ML-r2SCAN+U predicts that the V(O)× defect in Li₄Mg₂Zn₂Sc₃AlO₁₂ in P2, monoclinic (at the O-rich extreme) has a formation energy of 5.90 eV.
ML-DFT-r2SCAN gives the V(Ta)× defect in Dy₂Ta₃Si₄ in Pnma, orthorhombic (at the Ta-rich extreme) a formation energy of 3.11 eV.
ML-r2SCAN+U predicts that the V(Cr)× defect in KCr(SeO₄)₂ in P-3, trigonal (at the Cr-rich extreme) has a formation energy of 10.13 eV.
ML-r2SCAN+rVV10 predicts that the V(O)× defect in Ti₂H₅KN₃O₄PS in P-1, triclinic (at the O-rich extreme) has a formation energy of 4.70 eV.